# Values estimated by a neural network for materials that may not exist (not calculations)

A (0 0 1) slab of NiPdGaAl (P4mm, tetragonal) was studied in ML-RPBE, where its sulfur adsorption energy calculated with the RPBE functional equals -1.17 eV.
Tl3TaO4 (I-43m, cubic) was studied in ML-HSE06, where its estimated electronic band gap equals 3.26 eV.
A (1 1 1) slab of Nb13W3 (Amm2, orthorhombic) was studied in ML-r2SCAN, where its work function Φ equals 4.14 eV.
Within ML-r2SCAN+rVV10, CsLiPaS3 (Cmcm, orthorhombic) (at T = 300 K) is found to have a lattice thermal conductivity without isotope scattering of 2.51 W/mK.
amorphous Co55B40Ni5 was studied in ML-r2SCAN (remark: a learned potential made the glass; the modulus is about 15% above a fully relaxed glass's), where its Young's modulus of elasticity equals 218 GPa.
Within ML-r2SCAN, KRh2Ge2 (I4/mmm, tetragonal) is found to have an intrinsic resistivity at 300 K of 18.3 micro-ohm cm.
Within ML-r2SCAN with HSE06 band edges, B on Ga's site in Cu2ScGaO4 (P-3m1) (remark: further charges may be stable) is found to have an ε(0/1+) − Ev of 0.29 eV.
Within ML-r2SCANh, C13H17BrO5S (P21) (remark: without LO-TO splitting) is found to have a highest Γ-point phonon frequency of 3205 cm-1.
amorphous Ag6Se58Te36 was studied in ML-r2SCAN+rVV10 (remark: a learned potential made the glass), where its formation energy per atom (E_form) equals 0.10 eV/atom.
Within ML-r2SCAN, a (0 0 1) slab of KPa(CO3)2 (C2/c, monoclinic) is found to have a VBM depth below vacuum of 5.20 eV.
Within ML-r2SCAN, V_Tm^0 in Tm3FeCu2 (P4/mmm, tetragonal) (Tm-rich regime) is found to have a defect formation enthalpy ΔHf of 2.20 eV.
Sc2OsBi (Fm-3m, cubic) was studied in ML-r2SCAN+rVV10, where its modulus of rigidity equals 26.5 GPa.